Rough figures, taken from calculations and perturbed at random

4H-SiC, Mg_Si–Ti_Si pair by approximate HSE06 => binding energy (positive if they attract) (Mg_Si(0) + Ti_Si(0) → Mg_Si–Ti_Si(0)) -0.14 eV
zinc-blende ZnS in F-43m, vacancy of S next to a vacancy of S by approximate HSE06 => binding energy (positive if they attract) (Fermi level at mid-gap) 0.12 eV
cubic Sc₂O₃ in No. 206, Zr_Sc–V_O pair by approximate HSE06 => binding energy (positive if they attract) (Zr_Sc(-1) + v_O(-1) → Zr_Sc–v_O(-2)) 0.49 eV
hexagonal La2O3 in P-3m1, Y on La's site next to interstitial H by approximate HSE06 => binding energy (positive if they attract) (Y_La(0) + H_i(-1) → Y_La–H_i(-1)) 0.64 eV
monoclinic HfO₂, Sr_Hf–Sr_Hf pair by approximate HSE06 (remark: the host may rearrange around Sr_Hf–Sr_Hf(+1); a lower state of Sr_Hf–Sr_Hf(+1) may be missing; the host may rearrange around Sr_Hf(+1); the host may rearrange around Sr_Hf(0)) => binding energy (positive if they attract) (Sr_Hf(0) + Sr_Hf(+1) → Sr_Hf–Sr_Hf(+1)) 1.65 eV
cubic Y₂O₃ in No. 206, F_O–Ge_Y pair by approximate HSE06 => transition level below conduction band (0/-1) 0.64 eV
wurtzite GaN, C_Ga–In_Ga pair by approximate HSE06 => binding energy (positive if they attract) (Fermi level at the conduction band's bottom) 0.58 eV
wurtzite ZnO in No. 186, V_O–Hᵢ pair by approximate HSE06 (remark: the atom fills the vacancy) => transition level above valence band (+3/+1) 0.29 eV
BN in F-43m, S on N's site next to S on N's site by approximate HSE06 => binding energy (positive if they attract) (S_N(+1) + S_N(+1) + 2 e⁻ → S_N–S_N(0)) 0.22 eV
beta-Ga₂O₃ in No. 12, S_O–Gaᵢ pair by approximate HSE06 (remark: S_O–Ga_i(+5) may not be converged) => binding energy (positive if they attract) (S_O(+2) + Ga_i(+3) → S_O–Ga_i(+5)) -0.6 eV
cubic diamond (C), Al_C–N_C pair by approximate HSE06 => binding energy (positive if they attract) (Al_C(-1) + N_C(0) → Al_C–N_C(-1)) 1.75 eV
diamond cubic Si in No. 227, Se_Si–Sn_Si pair by approximate HSE06 => binding energy (positive if they attract) (Se_Si(+1) + Sn_Si(0) → Se_Si–Sn_Si(+1)) -0.16 eV
sapphire (Al₂O₃), C_O–La_Al pair by approximate HSE06 => binding energy (positive if they attract) (Fermi level at mid-gap) 0.73 eV
alpha-quartz SiO₂, Zr_Si–V_Si pair by approximate HSE06 (remark: Zr_Si–v_Si can rearrange into a lower defect) => transition level below conduction band (0/-1) 4.94 eV
wurtzite AlN in No. 186, C_N–Mg_Al pair by approximate HSE06 => binding energy (positive if they attract) (C_N(-1) + Mg_Al(-1) → C_N–Mg_Al(-2)) -0.79 eV
CuAu-I ordered GaInAs₂ in No. 115, Be_Ga–V_In pair, ordered alloy by approximate HSE06 (remark: Be_Ga–v_In(-3) can rearrange into a lower defect; Be_Ga–v_In can rearrange into a lower defect; at or just beyond a band edge in HSE06) => transition level above valence band (-2/-3) 0.73 eV